Estimates for ideal, clean interfaces

| Compound | Method | Remark | Work of separation [J/m²] |
|---|---|---|---|
| B2 NdCd(110)/monoclinic SrNb2O6(010) interface | ML-r²SCAN+rVV10 | this method failed a lab check: work of separation | 1.61 |
| tetragonal Cu2CdGeSe4(001)/orthorhombic Sr3Sn2O7(100) interface | ML-r²SCAN+rVV10 | - | 0.71 |
| face-centered cubic Al(111)/A15 Nb3Au(100) interface | ML-r²SCAN+rVV10 | - | 3.42 |
| cubic CoAl(110)/cubic TbNiSb(110) interface | ML-r²SCAN+rVV10 | this method failed a lab check: work of separation | 2.51 |
| tetragonal Nb4O5(100)/hexagonal YB2(10-11) interface | ML-r²SCAN+rVV10 | - | 3.72 |
| Sb(0001) bonded to diamond-type C(110) | ML-r²SCAN+rVV10 | this method failed its lab check | 1.81 |
| Pm-3m NdHg(110) on Fd-3m ZrW2(110) | ML-r²SCAN+rVV10 | - | 3.19 |
| t-HfO2(100)/cubic Bi4Si3O12(110) interface | ML-r²SCAN+rVV10 | - | 1.41 |
| tetragonal Cr5B3(112)/orthorhombic CuSbS2(001) interface | ML-r²SCAN+rVV10 | this method failed a lab check: work of separation | 3.16 |
| orthorhombic Si2N2O(110)/orthorhombic GeAsSe(001) interface | ML-r²SCAN+rVV10 | - | 0.67 |
| tetragonal AgGaSe2(110)/cubic YN(100) interface | ML-r²SCAN+rVV10 | - | 0.68 |
| hexagonal BeO(11-20)/cubic Hg3S2Cl2(100) interface | ML-r²SCAN+rVV10 | - | 0.42 |
| hexagonal Mg(0001)/tetragonal ZnSnP2(101) interface | ML-r²SCAN+rVV10 | this method failed a lab check: work of separation | 1.29 |
| tetragonal Ba3TiS5(001)/orthorhombic KAuO2(010) interface | ML-r²SCAN+rVV10 | - | 0.25 |
| cubic YZn(110)/hexagonal MgB2(10-11) interface | ML-r²SCAN+rVV10 | - | 2.55 |
| Pm-3m HoMg(100) on P42/n Nb3Si(100) | ML-r²SCAN+rVV10 | - | 3.3 |
| 3C-Ag(100)/cubic CuI(100) interface | ML-r²SCAN+rVV10 | this method failed a lab check: work of separation | 0.84 |
| cubic LaRh2(111)/cubic ZrO2(111) interface | ML-r²SCAN+rVV10 | this method failed a lab check: work of separation | 1.57 |
| hexagonal Cr2AlC(0001)/P-Ti3AlC(100) interface | ML-r²SCAN+rVV10 | - | 4.73 |
| Pu2C3-type Y2C3(110)/rhombohedral Ba3Nb2O8(01-12) interface | ML-r²SCAN+rVV10 | this method failed a lab check: work of separation | 1.31 |
| normal spinel MgIn2S4(100)/rhombohedral NaTmS2(10-14) interface | ML-r²SCAN+rVV10 | - | 0.59 |
| cubic TaC(100)/orthorhombic CsCuO(110) interface | ML-r²SCAN+rVV10 | this method failed a lab check: work of separation | 0.47 |
| tetragonal NbRu(101)/orthorhombic BaPd(010) interface | ML-r²SCAN+rVV10 | - | 1.95 |
| orthorhombic perovskite SrNbO3(100)/antifluorite Rh2P(110) interface | ML-r²SCAN+rVV10 | - | 2.95 |
| I4/mmm Mn2Au(001) on Fm-3m CaF2(111) | ML-r²SCAN+rVV10 | this method failed a lab check: work of separation | 0.71 |
| cubic RbCl(100)/trigonal HfS2(0001) interface | ML-r²SCAN+rVV10 | - | 0.23 |
| rhombohedral Y2C(0001)/cubic ErNiSb(110) interface | ML-r²SCAN+rVV10 | this method failed a lab check: work of separation | 2.19 |
| P21/m Ir4Si5(001) on P63/mmc YCuO2(11-20) | ML-r²SCAN+rVV10 | this method failed a lab check: work of separation | 2.29 |
| face-centered cubic Pd(111)/Cu3Au-type NbIr3(111) interface | ML-r²SCAN+rVV10 | - | 5 |
| tetragonal TaO2(110)/tetragonal Nb5Si3(110) interface | ML-r²SCAN+rVV10 | - | 2.37 |
| P6/mmm YB2(10-10) on Pm-3m PrCd(110) | ML-r²SCAN+rVV10 | - | 3.11 |
| body-centered cubic Na(100)/tetragonal NbPd3(001) interface | ML-r²SCAN+rVV10 | - | 1.5 |